Crystal	Theory	Remark	Result
a-Si–La–Al–O (18.2 at.% Si, 14.2 at.% La, 4 at.% Al and 63.6 at.% O)	ML-r²SCAN	a learned potential made the glass	estimated bandgap with tail states 4.53 eV
amorphous Si59Sr37Rh4 oxide	ML-HSE06	a learned potential made the glass	estimated bandgap with tail states 4.96 eV
a-Ti–Si–O (26.3 at.% Ti, 7 at.% Si and 66.7 at.% O)	ML-HSE06	a learned potential made the glass	estimated bandgap with tail states 3.97 eV
a-Si–Al–O–N (22 at.% Si, 18 at.% Al, 38.4 at.% O and 21.6 at.% N)	ML-HSE06	a learned potential made the glass	estimated bandgap with tail states 4.45 eV
amorphous Ta50Si27Y18Ti5 oxynitride with 31% N	ML-HSE06	a learned potential made the glass	estimated bandgap with tail states 3.45 eV
amorphous Sb20Ge14Si5Se61	ML-HSE06	a learned potential made the glass	estimated energy gap excluding band tails 2.19 eV
amorphous La44Si38Al18 oxynitride with 27% N	ML-HSE06	a learned potential made the glass	estimated bandgap with tail states 4.17 eV
a-Si–La–Al–O (23 at.% Si, 7.8 at.% La, 4.6 at.% Al and 64.6 at.% O)	ML-HSE06	a learned potential made the glass	estimated bandgap with tail states 5.75 eV
amorphous Si48Al45Sc7 oxide	ML-HSE06	a learned potential made the glass	estimated bandgap with tail states 5.65 eV
amorphous As62Al38 oxynitride with 5% N	ML-HSE06	a learned potential made the glass	estimated bandgap with tail states 4.33 eV
a-Mg–Si–Ta–Al–O (28.6 at.% Mg, 8.1 at.% Si, 3.4 at.% Ta, 2.6 at.% Al and 57.3 at.% O)	ML-HSE06	a learned potential made the glass	estimated bandgap with tail states 5.08 eV
amorphous As78Al16Ti6 oxide	ML-HSE06	a learned potential made the glass	estimated bandgap with tail states 4.50 eV